ML estimates.

Al5Ni2Ca in Immm | ML-r2SCAN | formation energy -0.51 eV atom⁻¹